Estimated by a model fitted to DFT

{"formula": "o-HfO2", "sg": "Pca21", "case": "complex of beryllium substituting for hafnium and lithium in place of one hafnium atom", "xc": "ML-HSE06", "remark": "shallow levels aren't counted", "+1/0 level relative to the VBM [eV]": 0.83}
{"formula": "4H-SiC", "case": "vacant Si site immediately neighbouring a single P atom replacing C", "xc": "ML-predicted HSE06", "binding energy (positive if they attract) (P_C(+1) + v_Si(-4) → P_C–v_Si(-3)) [eV]": 3.77}